TiAl(101)/Sr3SiO5(110) | ML-r²SCAN+rVV10 with HSE06 band edges (remark: this method failed a lab check) | electron barrier 2.50 eV
Pm-3m SrHg(111) on F-43m GaAs(110), fit 3 | ML-r²SCAN+rVV10 with HSE06 band edges (remark: this method failed a lab check) | electron barrier 0.77 eV
ZrW2(100)/BiGaO3(001) | ML-r²SCAN+rVV10 with HSE06 band edges (remark: this method failed a lab check) | electron barrier 0.62 eV
P6/mmm AlB2(0001) on P63/mmc InSe(0001) | ML-r²SCAN+rVV10 with HSE06 band edges (remark: this method failed a lab check) | electron barrier 0.42 eV
IrGe(001)/MoSe2(0001) | ML-r²SCAN+rVV10 with HSE06 band edges (remark: this method failed a lab check) | electron barrier 0.55 eV
LaMg3(100)/AgAlSe2(101) | ML-r²SCAN+rVV10 with HSE06 band edges (remark: this method failed a lab check) | electron barrier 0.38 eV
Co2FeAl(110)/AgInSe2(110) | ML-r²SCAN+rVV10 with HSE06 band edges (remark: this method failed a lab check) | electron barrier -0.45 eV
Nb2B3(010)/BaZrO3(100) | ML-r²SCAN+rVV10 with HSE06 band edges (remark: this method failed a lab check) | electron barrier 1.10 eV
PtSn(10-10)/hexagonal BN(0001) | ML-r²SCAN+rVV10 with HSE06 band edges (remark: this method failed a lab check) | electron barrier 2.93 eV
W5Si3(110)/SnO(001) | ML-r²SCAN+rVV10 with HSE06 band edges (remark: this method failed a lab check) | electron barrier -0.11 eV
I4/mmm In(001) on P63/mmc AgCoO2(0001) | ML-r²SCAN+rVV10 with HSE06 band edges (remark: this method failed a lab check) | electron barrier 1.35 eV
LuRh2(110)/BiAlO3(11-20) | ML-r²SCAN+rVV10 with HSE06 band edges (remark: this method failed a lab check) | electron barrier 0.94 eV